Estimated by a model fitted to DFT

Crystal  Functional  Remark  W_sep [J/m²]
CaTiO₃(100) with an Au(111) overlayer  ML-r2SCAN+rVV10  this method failed a lab check: a work of adhesion's change between two substrates  0.65
KTbS₂(101̄4)/BaSnO₃(110)  ML-r2SCAN+rVV10  -  0.88
Cr(110)/ZrPtGe(001)  ML-r2SCAN+rVV10  -  4.01
Fd-3m YPt2(111) on C2/m NbTe2(20-1)  ML-r2SCAN+rVV10  -  1.84
I4/mmm Pt2Si(112) on Cmcm ZrGe2(021)  ML-r2SCAN+rVV10  -  2.34
HoRh(110)/B₆P(101̄1)  ML-r2SCAN+rVV10  this method failed a lab check: work of separation  3.32
fcc Co(100)/ScAlN₂(100) [wurtzite (11-20)]  ML-r2SCAN+rVV10  this method failed a lab check: work of separation  2.45
WC(101̄0)/CrB(010)  ML-r2SCAN+rVV10  -  6.56
LaRu₂(100)/ScB₁₂(110)  ML-r2SCAN+rVV10  -  3.95
Fm-3m GeTe(100) on R-3m RbHoS2(0001)  ML-r2SCAN+rVV10  -  0.24
Ta₂C(011̄1)/TiO₂(100) [P4₂/mnm]  ML-r2SCAN+rVV10  this method failed a lab check: work of separation  1.9
Cs(110)/ferroelectric orthorhombic ZrO₂(100)  ML-r2SCAN+rVV10  this method failed a lab check: work of separation  0.69